# Learned estimates of DFT results for materials that may not exist (not first-principles results)

When TiIr on 3C-SiC(110) is calculated with ML-r2SCAN with HSE06 band edges (remark: this method failed a lab check), the Schottky barrier to the conduction band is 0.51 eV.
We ran ML-r2SCAN with HSE06's shift on amorphous Zr87Si13 oxynitride with 42% N (remark: a learned potential made the glass; this method failed a lab check) and found that its estimated optical band gap E_g from the Tauc plot is 3.26 eV.
When amorphous Ga0.16Ge0.11As0.09Te0.29Se0.35 is calculated with an ML model of a learned potential, the density ρ is 4.85 g/cc.
When C11H8AuCl2N (Cc, no. 9) is calculated with ML-r2SCAN+rVV10, the estimated VBM–CBM gap is 2.31 eV.
When amorphous Si84Sc16 oxide is calculated with ML-r2SCAN (remark: a learned potential made the glass), the estimated band gap E_g including band-tail states is 4.58 eV.
We ran ML-HSE06 + spin-orbit coupling on MgS/Si0.3125Ge0.6875 on Ge(110) (remark: this method failed a lab check) and found that its valence-band offset (MgS minus Si0.3125Ge0.6875) is -2.48 eV.
When amorphous Nb0.57P0.26Al0.17O2.33 is calculated with ML-r2SCAN+rVV10 (remark: a learned potential made the glass), the density ρ is 3.55 g/cc.
When amorphous Al0.9Tb0.1O1.5 on GaN is calculated with ML-r2SCAN with hybrid band edges (remark: a learned potential made the glass; this method failed a lab check; 4f levels left out), the conduction-band offset (Al0.9Tb0.1O1.5 minus GaN) is 2.45 eV.
When amorphous Ti0.44Si0.41Y0.15O1.925 is calculated with ML-r2SCAN (remark: a learned potential made the glass), the estimated band gap E_g including band-tail states is 3.16 eV.
We ran ML-r2SCAN on Mg4 N3 (I4/mmm, no. 139) (remark: without LO-TO splitting) and found that its highest Γ-point phonon frequency is 711 cm⁻¹.
We ran ML-r2SCAN with HSE06 band edges on NiSb2 on Si(100), with interfacial Ag (remark: this method failed a lab check) and found that its Schottky barrier to the conduction band is 0.61 eV.
We ran ML-r2SCAN with HSE06 band edges on Ti3Ga on GaN(10-10) (remark: this method failed a lab check) and found that its Schottky barrier to the conduction band is 0.65 eV.
When the In0.375Al0.5Ga0.125N/Ga0.6875Al0.3125N interface, pseudomorphic on AlN(0001) is calculated with ML-HSE06 + spin-orbit coupling (remark: this method failed a lab check), the valence-band offset (In0.375Al0.5Ga0.125N minus Al0.3125Ga0.6875N) is 0.48 eV.
When C1 O4 Tl4 (P2_1/m, no. 11) is calculated with ML-r2SCAN, the estimated VBM–CBM gap is 1.87 eV.
We ran ML-r2SCAN on Au4 Pd1 V5 (P4/mmm, no. 123) and found that its incompressibility is 145 GPa.
When the Cu(100)–monolayer SnS2 interface is calculated with ML-r2SCAN+rVV10 with HSE06 band edges (remark: this method failed a lab check), the Schottky barrier to the conduction band is 0.47 eV.